Calculated results with some random noise added

We ran approximate HSE06 on a complex of a nitrogen atom occupying an arsenic site and a vacant arsenic site in zinc-blende GaAs (remark: N_As–v_As(-3) can rearrange into a lower defect; N_As–v_As can rearrange into a lower defect; at or just beyond a band edge in HSE06) and found that its energy of the -1/-3 transition above the valence band top is 0.99 eV.

We ran approximate HSE06 on the F_O-La_Hf pair in monoclinic HfO2 in P21/c and found that its +1/0 level, VBM-referenced is 1.01 eV.

We ran approximate HSE06 on a complex of substitutional Pt on the Si sublattice and Te at a Si site in diamond cubic Si in Fd-3m and found that its transition level for +1/0 relative to the VBM is 0.68 eV.

We ran approximate HSE06 on a complex of C on the Si site and Ti in place of one Si atom in 4H-SiC and found that its 0/-1 level, VBM-referenced is 3.04 eV.